{"compound": "Y₃CuGa₃", "space_group": "C2/m", "method": "ML-DFT-r2SCAN", "ΔHf [eV/atom]": -0.67}
{"compound": "amorphous Mo66Te23Al11 oxide", "method": "ML-r2SCAN+rVV10", "remark": "a learned potential made the glass", "ΔEf [eV/atom]": -2.12}